Estimated by a model fitted to DFT

According to estimated DFT-HSE06, the B_Hf–Al_Hf pair in monoclinic HfO₂ (P2₁/c) has an Eb (neutral pair from neutral constituents, isolated defects minus complex) of 1.5 eV.